# Approximate values from a learned model for materials that may not exist

At the ML-r²SCAN level, intermetallic Gd3Cu6Al2 (No. 229) shows a resistivity ρ at 300 K of 69 μΩ-cm. According to ML-r2SCAN, quasi-harmonic to first order, the calcium hafnium oxide Ca6HfO8 (No. 225) has a r2SCAN-calculated average linear thermal expansivity at T = 300 K of 10.9 ppm/K. At the ML-HSE06 level, the molybdenum indium arsenide MoIn2As12 (No. 15) shows an estimated bandgap energy of 0.03 eV. At the ML-r2SCAN+rVV10 level, the (001) surface of Gd2Al2CrSn3O16 (P-4m2) shows an E_surf of 1.21 J m⁻². According to ML-r2SCAN+rVV10 with HSE06 band edges, the Pt(001)–KCl(110) interface has an electron Schottky barrier of 3.17 eV. According to ML-r²SCAN, CuO10P2Zr2 (No. 14) (for T = 300 K) has a k_L (no isotope scattering) of 3.13 W m⁻¹ K⁻¹. At the ML-r²SCAN level, intermetallic La2Au2Ga (001) (No. 2) shows an E_surf of 0.92 J m⁻². At the ML-r²SCAN level, the Ta/AlN(0001) metal-semiconductor junction shows an interfacial energy of 2.03 J m⁻².